These calculated values have been blurred a little, so none is exact.

The table lists the approximate r²SCAN activation barrier for 3D migration (upper bound) for diffusion of interstitial In in rhombohedral yttrium oxide fluoride (R-3m, 1+ charge state) as 2.7 eV.
The approximate r²SCAN prediction for the two-dimensional migration barrier ΔEm in the (0 1 0) plane (upper limit) of diffusion of interstitial Ni in polar orthorhombic hafnium dioxide (Pca21, neutral charge state) is about 1.55 eV.
If you need the activation barrier for 3D migration (upper bound) for diffusion of the S(O)-V(O) complex in monoclinic hafnium dioxide (P21/c, 2+ charge state), approximate r²SCAN gives 2.12 eV.
Modelling diffusion of interstitial B in orthorhombic disilicon dinitride oxide (Cmc21, 1- charge state) with approximate r²SCAN, one finds that the activation barrier for 3D migration (upper bound) is 3.8 eV.
The predicted activation barrier for 3D migration (upper bound) for Pd migration by the interstitial mechanism in Al2O3 (C2/m, θ-phase, charge 0), using approximate r²SCAN, is about 2.46 eV.
Approximate r²SCAN | diffusion of interstitial Cu in polar orthorhombic hafnium dioxide (Pca21, 1+ charge state) | activation barrier for 3D migration (upper bound) | about 2.05 eV
Our approximate r²SCAN estimate of the activation barrier for 3D migration (upper bound) for diffusion of interstitial La in rhombohedral yttrium oxide fluoride (R-3m, 3+ charge state) (remark: In r2SCAN the search met a form with two or more host atoms on other elements' sites, 3.7 eV under the path's top) is 3.9 eV.
With exchange and correlation described by approximate r²SCAN, the activation barrier for 3D migration (upper bound) for diffusion of interstitial O in hexagonal boron nitride (P63/mmc, neutral charge state) is 1.7 eV.
